1. monoclinic Nd2Mg6GaNi3Sn (C2/m): ML-r2SCAN plasma frequency ω_p 3.20 eV
2. BaCaPt2Ga4 (Amm2): ML-r2SCAN plasma frequency ω_p 4.19 eV